Surrogate-model predictions

When a trigonal PdTe2 (0001)/monoclinic NbSe3 (001) stack is calculated with ML-predicted r2SCAN+rVV10, the separation work is 0.4 J/m^2.

We ran ML-predicted r2SCAN+rVV10 on a cubic HoRh (110)/tetragonal Ti3Ge (110) stack and found that its separation work is 3 J/m^2.

When a cubic LuRh2 (100)/cubic V3Si (100) stack is calculated with ML-predicted r2SCAN+rVV10, the separation work is 4.8 J/m^2.

We ran ML-predicted r2SCAN+rVV10 on a hexagonal Zr3Al3C5 (0001)/orthorhombic RuAl2 (111) stack (remark: this method failed a lab check: work of separation) and found that its separation work is 2.5 J/m^2.

We ran ML-predicted r2SCAN+rVV10 on a hexagonal Dy (10-10)/orthorhombic CaAg (111) stack and found that its separation work is 1.5 J/m^2.

When a cubic MgS (100)/cubic Ar (100) stack is calculated with ML-predicted r2SCAN+rVV10, the separation work is 0.2 J/m^2.

When a tetragonal Pa (110)/tetragonal Cu2ZnGeSe4 (101) stack is calculated with ML-predicted r2SCAN+rVV10 (remark: this method failed a lab check: work of separation), the separation work is 3.2 J/m^2.

When a rhombohedral LaCuO2 (01-12)/tetragonal BaZrN2 (001) stack is calculated with ML-predicted r2SCAN+rVV10, the separation work is 0.6 J/m^2.